# Values estimated by a neural network for known or invented materials (not first-principles results)

When Ba2SrMnGaTe4 (Cmme) is calculated with ML-r²SCAN+rVV10, the resistivity times mean free path is 114 ×10⁻¹⁶ Ω m².

When Ba₂Pd₄MnSb₃ (P-4m2, No. 115) is calculated with ML-r2SCAN, the resistivity times mean free path is 25.0 ×10⁻¹⁶ Ω m².